Machine-learning estimates, not calculations

formula	method	work of separation [J/m^2]
Pm-3m MgPd(100) on P-3m1 Ta2C(01-11)	surrogate r²SCAN+rVV10	3.37
trigonal dititanium oxide (0001) with a C15 PrPt2(110) overlayer	surrogate r²SCAN+rVV10	4.09